Machine-learning estimates, not calculations

| compound | system | functional | pair binding energy for neutral defects (positive = bound) [eV] |
|---|---|---|---|
| α-tin(II) oxide | Ag-Na pair (AgSn–NaSn) | estimated HSE06 | 0.46 |